ML-r2SCAN with HSE06 band edges predicts that O vacancy in La4Cr2O9 [P21/c] (in the growth that favours it most) (remark: further charges may be stable) has a defect formation energy E^f for a mid-gap Fermi level of 0.53 eV.
ML-r2SCAN with HSE06 band edges gives C on V's site in Sr2VN3 [C2/c] (in the growth that favours it most) (remark: further charges may be stable) a defect formation energy E^f for a mid-gap Fermi level of 2.02 eV.